Within ML-r2SCAN, S in the Cu matrix (T = 500 K) is found to have a free energy of grain boundary segregation of -1.00 eV.